These calculated values have been blurred a little, so none is exact

According to approximate DFT-HSE06, vanadium substituting for Si next to a Si monovacancy in 4H-carborundum (space group P6₃mc) (remark: vanadium_Si–v_Si(+1) can rearrange into a lower defect; vanadium_Si–v_Si(0) can rearrange into a lower defect; vanadium_Si–v_Si can rearrange into a lower defect) has a (+1/0) charge transition level above the VBM of -0.05 eV.

According to approximate DFT-HSE06, the Ge_{Si}-Cᵢ complex in diamond cubic elemental silicon (space group Fd3̄m) has a (+1/0) charge transition level above the VBM of -0.02 eV.

According to approximate DFT-HSE06, Cl on S's site next to a vacancy of Mo in 2H-MoS2 (space group P63/mmc) has an acceptor ionization energy (0/-1) of 0.73 eV.

At the approximate DFT-HSE06 level, the V_{Al}-V_{O} complex in corundum (aluminum(III) oxide) (remark: v_Al–v_O(+3) can rearrange into a lower defect; the host may rearrange around v_Al–v_O(+3); the host may rearrange around v_Al–v_O(+2)) shows a (+3/+2) charge transition level above the VBM of 0.53 eV.

According to approximate DFT-HSE06, the Ti_{Si}-Hᵢ complex in beta-trisilicon tetranitride (space group P6₃/m) has a (+1/0) charge transition level above the VBM of 2.82 eV.

At the approximate DFT-HSE06 level, the C_{O}-Cuᵢ complex in monoclinic hafnium(IV) oxide (space group P2₁/c) (remark: the host may rearrange around C_O–Cu_i(-3); a level of C_O–Cu_i may be missing) shows a (-1/-3) charge transition level above the VBM of 5.79 eV.

According to approximate DFT-HSE06, the Ga_{As}-Zn_{Ga} complex in zinc-blende gallium monoarsenide (space group F4̄3m) has an acceptor ionization energy (0/-1) of 0.37 eV.

According to approximate DFT-HSE06, the S_{N}-Y_{Al} complex in 2H-aluminium nitride has a (+1/0) charge transition level above the VBM of 4.86 eV.